ML estimates (not simulated directly).

Interstitial H in Y3AlO6 (Cmc21) was studied in an ML model of the study of a defect (r²SCAN, against HSE06's band edges) (remark: further charges may be stable), where its defect's formation energy in mid-gap, under the growth that favours it equals 1.36 eV.
Substitutional Mg on the Al site in tetragonal ordered In₀.₅Al₀.₅P (P4̄m2) (growth conditions most conducive to defect formation) was studied in ML-r²SCAN with HSE06 band edges (remark: further charges may be stable), where its formation energy with Fermi level in mid gap equals 0.27 eV.
Within an ML model of the study of a defect (r²SCAN, against HSE06's band edges), substitutional Zn on the Ga site in hexagonal GaN (P6₃mc) (remark: further charges may be stable) is found to have a defect's formation energy in mid-gap, under the growth that favours it of 1.54 eV.
Within ML-r²SCAN with HSE06 band edges, substitutional Sm on the Sr site in tetragonal TiSrN₂ (P4/nmm) (growth conditions most conducive to defect formation) (remark: further charges may be stable) is found to have a formation energy with Fermi level in mid gap of -0.71 eV.
B on In's site in CuZn2InSe4 (I-42m) (in the growth that favours it most) was studied in ML-r²SCAN with HSE06 band edges (remark: further charges may be stable), where its formation energy with Fermi level in mid gap equals 0.75 eV.
Antisite S on the Li sublattice in tetragonal Ag₂LiSbS₄ (I4̄2m) (growth conditions most conducive to defect formation) was studied in ML-r²SCAN+rVV10 with HSE06 band edges (remark: further charges may be stable), where its formation energy with Fermi level in mid gap equals 1.38 eV.
Within an ML model of the study of a defect (r²SCAN, against HSE06's band edges), Hf on Mo's site in MoO3 (Pnma) (remark: further charges may be stable) is found to have a defect's formation energy in mid-gap, under the growth that favours it of 3.40 eV.
A Zn vacancy in tetragonal ZnAs₂O₄ (P4₂/mbc) (growth conditions most conducive to defect formation) was studied in ML-r²SCAN with HSE06 band edges (remark: further charges may be stable), where its formation energy with Fermi level in mid gap equals 1.96 eV.
H in an interstitial position in cubic Ga₅Bi₃O₁₂ (Ia3̄d) was studied in an ML model of the study of a defect (r²SCAN, against HSE06's band edges) (remark: further charges may be stable), where its defect's formation energy in mid-gap, under the growth that favours it equals 1.05 eV.
Within ML-r²SCAN with HSE06 band edges, substitutional Cr on the Y site in tetragonal Y₄Si₂O₇S₃ (I4₁/amd) (growth conditions most conducive to defect formation) (remark: further charges may be stable) is found to have a formation energy with Fermi level in mid gap of 2.11 eV.
Within ML-r²SCAN with HSE06 band edges, a Se vacancy in monoclinic ordered NaInSe₀.₅S₁.₅ (C2) (growth conditions most conducive to defect formation) (remark: further charges may be stable) is found to have a formation energy with Fermi level in mid gap of 1.32 eV.
Within ML-r²SCAN with HSE06 band edges, interstitial Co in monoclinic CoCaF₅ (P2₁/c) (growth conditions most conducive to defect formation) (remark: further charges may be stable) is found to have a formation energy with Fermi level in mid gap of 0.79 eV.
Within ML-r²SCAN with HSE06 band edges, substitutional P on the S site in monoclinic Zn₂CdS₃ (Cc) (growth conditions most conducive to defect formation) (remark: further charges may be stable) is found to have a formation energy with Fermi level in mid gap of 0.91 eV.
Ga on Mn's site in MnAlSi (Fdd2) was studied in an ML model of the study of a defect (r²SCAN, against HSE06's band edges) (remark: further charges may be stable), where its defect's formation energy in mid-gap, under the growth that favours it equals 1.85 eV.
Within ML-r²SCAN with HSE06 band edges, a Cl vacancy in rhombohedral YOCl (growth conditions most conducive to defect formation) (remark: further charges may be stable) is found to have a formation energy with Fermi level in mid gap of -0.66 eV.
Substitutional Ta on the Zn site in monoclinic Zn₃Se₂S (Cc) (growth conditions most conducive to defect formation) was studied in ML-r²SCAN with HSE06 band edges (remark: further charges may be stable), where its formation energy with Fermi level in mid gap equals 2.29 eV.
H in an interstitial position in monoclinic Bi₁₄O₃₄S₅ (C2) was studied in an ML model of the study of a defect (r²SCAN+rVV10, against HSE06's band edges, with one trapped carrier's self-interaction removed) (remark: further charges may be stable), where its defect's formation energy in mid-gap, under the growth that favours it equals 0.47 eV.
Cu on Zn's site in CuZn2GaTe4 (I-42m) (in the growth that favours it most) was studied in ML-r²SCAN with HSE06 band edges (remark: further charges may be stable), where its formation energy with Fermi level in mid gap equals -0.29 eV.
Within ML-r²SCAN with HSE06 band edges, substitutional La on the Ca site in barytocalcite Ba₀.₅Ca₀.₅CO₃ (growth conditions most conducive to defect formation) (remark: further charges may be stable) is found to have a formation energy with Fermi level in mid gap of 0.77 eV.
Within ML-r²SCAN with HSE06 band edges, substitutional N on the S site in orthorhombic NbCu₃Se₂S₂ (Cmm2) (growth conditions most conducive to defect formation) (remark: further charges may be stable) is found to have a formation energy with Fermi level in mid gap of 2.43 eV.
A Zn vacancy in orthorhombic Zn₄BeSe₄S (Imm2) (growth conditions most conducive to defect formation) was studied in ML-r²SCAN with HSE06 band edges (remark: further charges may be stable), where its formation energy with Fermi level in mid gap equals 0.69 eV.
Within an ML model of the study of a defect (r²SCAN+rVV10, against HSE06's band edges, with one trapped carrier's self-interaction removed), substitutional Cl on the Se site in orthorhombic Au₂Se₃O₁₀ (Cmc2₁) (remark: further charges may be stable) is found to have a defect's formation energy in mid-gap, under the growth that favours it of 0.86 eV.
Within ML-r²SCAN with HSE06 band edges, a Bi vacancy in trigonal Bi₂Gd₄O₉ (P3̄m1) (growth conditions most conducive to defect formation) (remark: further charges may be stable) is found to have a formation energy with Fermi level in mid gap of 0.77 eV.
Substitutional La on the Ca site in trigonal CaBa₂Te₃ (P3̄m1) (growth conditions most conducive to defect formation) was studied in ML-r²SCAN+rVV10 with HSE06 band edges (remark: further charges may be stable), where its formation energy with Fermi level in mid gap equals -0.87 eV.
Within ML-r²SCAN with HSE06 band edges, Cl on F's site in Sr2NF (Fd-3m) (in the growth that favours it most) (remark: further charges may be stable) is found to have a formation energy with Fermi level in mid gap of 0.70 eV.
Within ML-r²SCAN with HSE06 band edges, an As vacancy in cubic ordered In₀.₂₅Ga₀.₇₅As (P4̄3m) (growth conditions most conducive to defect formation) (remark: further charges may be stable) is found to have a formation energy with Fermi level in mid gap of 2.36 eV.
Within ML-r²SCAN with HSE06 band edges, Ag on Li's site in LiBaAgGeS4 (P-421m) (in the growth that favours it most) (remark: further charges may be stable) is found to have a formation energy with Fermi level in mid gap of -0.03 eV.
Within an ML model of the study of a defect (r²SCAN, against HSE06's band edges), H in an interstitial position in tetragonal ordered Rb₀.₅Li₀.₅Cl (P4/nmm) (remark: further charges may be stable) is found to have a defect's formation energy in mid-gap, under the growth that favours it of 2.30 eV.
Within an ML model of the study of a defect (r²SCAN, against HSE06's band edges), Au in an interstitial position in monoclinic MgHg₅O₆ (C2/m) (remark: further charges may be stable) is found to have a defect's formation energy in mid-gap, under the growth that favours it of 2.15 eV.
A Tm vacancy in hexagonal SnCuSc₂Tm₃Se₁₀ (P6₃) (growth conditions most conducive to defect formation) was studied in ML-r²SCAN with HSE06 band edges (remark: further charges may be stable), where its formation energy with Fermi level in mid gap equals 1.76 eV.
Substitutional Li on the Cd site in monoclinic AlCdCuTe₃ (Cm) (growth conditions most conducive to defect formation) was studied in ML-r²SCAN+rVV10 with HSE06 band edges (remark: further charges may be stable), where its formation energy with Fermi level in mid gap equals -0.23 eV.
Within ML-r²SCAN+rVV10 with HSE06 band edges, substitutional Tl on the Mg site in orthorhombic SnMgAsP (I2₁2₁2₁) (growth conditions most conducive to defect formation) (remark: further charges may be stable) is found to have a formation energy with Fermi level in mid gap of 0.42 eV.